Estimated by a model fitted to DFT

ML-predicted HSE06 predicts that Sn at a Hf site beside C substituting for Hf in monoclinic HfO2 has a binding energy for all-neutral constituents of 0.41 eV.
estimated HSE06 gives the Ni_i-O_i complex in α-Al2O3 in R-3c an energy gain upon Ni_i(+1) + O_i(0) → Ni_i–O_i(+1) of 0.72 eV.
estimated HSE06 predicts that the Sb-on-Si substitution in the first coordination shell of Ti on the Si sublattice in 4H-SiC in P63mc has a binding energy of the 0 complex of 0.48 eV.
ML-estimated HSE06 gives a complex of Fe occupying one Ga site and one Br atom in place of a host N atom at nearest-neighbour separation in hexagonal GaN a binding energy with pair and constituents neutral of 1.56 eV.
ML-HSE06 predicts that Ga substituting for Si next to H at a Si site in diamond cubic Si in Fd-3m has a pair binding energy at total charge 0 of 0.58 eV.
ML-HSE06 predicts that a nearest-neighbor pair of Zn replacing a Ga atom and substitutional Nb on the In sublattice in InGaZnO4 in P2/m (an ordered alloy) has a binding energy for E_F pinned at the conduction band's bottom of 0.69 eV.
ML-HSE06 predicts that the nearest-neighbour pair of Lu at a site normally held by Ge and B substituting for Ge in rutile GeO2 in P42/mnm has a binding energy of the -2 complex of 0.06 eV.
surrogate HSE06 gives a nearest-neighbor pair of Lu at an Al site and Lu in place of one Al atom in wurtzite AlN a stabilization energy of the pair in Lu_Al(0) + Lu_Al(0) + e⁻ → Lu_Al–Lu_Al(-1) of 0.11 eV.
ML-estimated HSE06 predicts that the C_O-P_Zr pair in monoclinic ZrO2 has an energy released by the reaction C_O(-2) + P_Zr(+1) → C_O–P_Zr(-1) of 2.25 eV.